AuTiTeFe (F-43m, no. 216) / ML-r2SCAN / cohesive energy: 3.9 eV/atom
Zr2CoGa (P21/m) / ML-r2SCAN / cohesive energy: 5.2 eV/atom
SiAs2Se7 (P63mc, no. 186) / ML-r²SCAN+rVV10 / cohesive energy: 3.0 eV/atom
La4Bi2TeS (Imma, no. 74) / ML-r²SCAN+rVV10 / cohesive energy: 5.2 eV/atom
BaGd2PbF12 (C2/m, no. 12) / ML-r2SCAN / cohesive energy: 5.1 eV/atom
Sc4O4S3 (Amm2, no. 38) / ML-r2SCAN / cohesive energy: 6.3 eV/atom
La6Zn4Si8PtRh3 (Immm, no. 71) / ML-r2SCAN / cohesive energy: 4.9 eV/atom
OsSeS (Pmn21, no. 31) / ML-r2SCAN / cohesive energy: 4.9 eV/atom
Ti6Al7Ga5NiRu (P2/m, no. 10) / ML-r2SCAN / cohesive energy: 4.4 eV/atom
Ca4AsBr5 (Cmmm, no. 65) / ML-r2SCAN / cohesive energy: 3.9 eV/atom
MnNiPd2 (P4/mmm) / ML-r2SCAN / cohesive energy: 4.3 eV/atom
Tb4Ru3Cu (P4/mmm, no. 123) / ML-r2SCAN / cohesive energy: 5.3 eV/atom